Estimates for ideal, clean interfaces

formula; functional; remark; work of separation W_sep [J m⁻²]
tetragonal FeNi(001) grown on cubic CdS(110); ML-predicted r²SCAN+rVV10; this method failed a lab check: work of separation; 1.8